NaThAsO in P4/nmm
functional: ML-r2SCAN
electron effective mass: 0.49 m_e

C₁₄H₂₄SrKTi₂O₆S₂ in P-1
functional: ML-r2SCAN+rVV10
electron effective mass: 28 m_e

Ca3NaCoO6 in C2/c
functional: ML-r2SCAN+U
electron effective mass: 7.9 m_e

BaAgBr6 in P-1
functional: ML-r2SCAN
electron effective mass: 4.4 m_e

Sr₃SO₆ in R-3
functional: ML-r2SCAN
electron effective mass: 0.56 m_e

Mg₃TeAsBr₄F₃ in I2₁2₁2₁
functional: ML-r2SCAN+rVV10
electron effective mass: 1.16 m_e

rubidium thallium fluoride RbTl₂F₇ in Cmmm
functional: ML-r2SCAN
electron effective mass: 0.51 m_e

magnesium platinum nitride MgPtN₂ in I-42d
functional: ML-r2SCAN
electron effective mass: 0.56 m_e

cesium thallium bismuth chloride CsTl₂BiCl₆ in R-3
functional: ML-r2SCAN+rVV10
electron effective mass: 1.02 m_e

AgBaAs3O9 in P-1
functional: ML-r2SCAN
electron effective mass: 0.47 m_e

NiC₃N₇H₄ in P-1
functional: ML-r2SCAN+rVV10
electron effective mass: 7.6 m_e

FrNpTeGe in P-3m1
functional: ML-r2SCAN+rVV10
electron effective mass: 0.47 m_e

(BF₃)(PF₃) in P2₁2₁2₁
functional: ML-r2SCAN+rVV10
electron effective mass: 2.58 m_e

Li₇Ca₄Hf₂AgSb₈ in P1
functional: ML-r2SCAN
electron effective mass: 0.68 m_e

CsTlCl₂F₈ in I-4
functional: ML-r2SCAN
electron effective mass: 4.6 m_e

Sb₈O₈BrCl₃F₄ in P1
functional: ML-r2SCAN+rVV10
electron effective mass: 1.38 m_e

ErMnGe2O7 in Cmme
functional: ML-r2SCAN+U
electron effective mass: 6.2 m_e

Cs₂UBr₄Cl₂ in C2/m
functional: ML-r2SCAN+U
electron effective mass: 16.9 m_e

GaRuTe in P21/c
functional: ML-r2SCAN
electron effective mass: 0.84 m_e

CdC12N2H10Br2 in P-1
functional: ML-r2SCAN+rVV10
electron effective mass: 4.8 m_e

V₂OCl₄ in P-6
functional: ML-r2SCAN+U
electron effective mass: 14.1 m_e

Rb₃UCl₄F₂ in I4/mmm
functional: ML-r2SCAN+U+rVV10
electron effective mass: 0.55 m_e

C₁₄H₈Au₂P₄ in P2₁/c
functional: ML-r2SCAN+rVV10
electron effective mass: 1.51 m_e

lanthanum dysprosium gallium selenide LaDy₂GaSe₆ in P3m1
functional: ML-r2SCAN+rVV10
electron effective mass: 0.30 m_e